Predictions of a model fitted to DFT for possibly hypothetical materials (not simulated directly).

PbZrO3(001) (Pbam) grown on Al5C3N(0001) (P63/mmc) by ML-r²SCAN+rVV10 (remark: this method failed a lab check) → work of separation W_sep 1.81 J/m^2
Pt2Pd15Fe3Ba2N8 (No. 12) by ML-DFT (r2SCAN) → plasma energy ħω_p 1.93 eV
Cu(111) on PdCoO2(01−12) (delafossite structure) by ML-r²SCAN+rVV10 (remark: this method failed a lab check) → work of separation W_sep 2.11 J/m^2
CBTS (No. 152), Ni substituting for Sn by ML-hybrid DFT (HSE06) (remark: further charges may be stable) → transition level ε(1-/0) measured from the VBM 0.28 eV
Mn5CdSe3S3 (No. 26) by ML-hybrid DFT (HSE06) → ΔHf -1.03 eV/atom
CoTa11 (No. 71), (011) surface by ML-DFT (r2SCAN) → E_vac − EF 3.99 eV
Fm-3m CaS(100) on Fm-3m HgPo(110) by ML-r²SCAN+rVV10 (remark: this method failed a lab check) → work of separation W_sep 0.44 J/m^2
cadmium aluminate (No. 148) by ML-r²SCANh → optical permittivity ε_opt 2.79
Ac4SrGe3O13 (No. 147), (01-12) surface by ML-DFT (r2SCAN) → surface energy 0.97 J/m^2
Au2Ag3Nb4 (No. 12) by ML-DFT (r2SCAN) → plasma energy ħω_p 3.99 eV
c-BN(110)/V3Si interface by ML-r²SCAN with HSE06 band edges (remark: this method failed a lab check) → Schottky barrier to the conduction band 3.08 eV
Pd2SrLa2 (No. 127) by ML-DFT (r2SCAN) → plasma energy ħω_p 2.67 eV
a-Al2O3/AlIr interface, interfacial oxygen 2 nm⁻² by ML-DFT (r2SCAN) (remark: a learned potential made the glass) → work of separation W_sep without relaxation 2.94 J/m^2
Fe2CrLaO7 (No. 62) by ML-hybrid DFT (HSE06) → predicted band-gap energy 1.82 eV
Ba2MgWO6(100) (Fm-3m) grown on Cu2ZnGeSe4(001) (I-42m) by ML-r²SCAN+rVV10 (remark: this method failed a lab check) → work of separation W_sep 1.04 J/m^2
a-Al2O3/Ba3Re interface by ML-DFT (r2SCAN) (remark: a learned potential made the glass) → work of separation W_sep without relaxation 2.32 J/m^2
CBa3N5ONi (No. 57) by ML-r²SCAN+rVV10 → electron effective mass 2.15 m_0
Ti4SnPC2 (P-6m2) by ML-DFT (r2SCAN) → predicted band-gap energy 0.00 eV
amorphous Si44B18H38 at 2.258 g/cm³ by ML-DFT (r2SCAN) (remark: a learned potential made the glass) → low-frequency dielectric constant 14.7
Ra2ZnUO6 (Fm-3m), O migration by the vacancy mechanism, charge: -2, path: the easiest by ML-r²SCAN on a learned potential's paths → activation barrier for hopping 0.67 eV
C20H11Br2NO2 (P-1) by ML-r²SCAN+rVV10 → effective hole mass 7.1 m_0
Zr3Sn2Se8 (C2/m) by ML-r²SCAN+rVV10 → compression modulus 35.9 GPa
Ga2ZnCa2 (No. 12) by ML-DFT (r2SCAN) → G 30.3 GPa
amorphous 85.7ZrO2-14.3Al2O3 (mol%) by ML-DFT (r2SCAN) (remark: a learned potential made the glass) → low-frequency dielectric constant 20.3